Estimates for ideal, clean interfaces

Im-3m W(100) on F-43m ZnS(110) by estimated r²SCAN+rVV10 (remark: this method failed a lab check: work of separation) -> interface separation energy 2.5 J m-2
Fm-3m NbN(100) on P4/nmm Ta2Se(001) by estimated r²SCAN+rVV10 -> interface separation energy 1 J m-2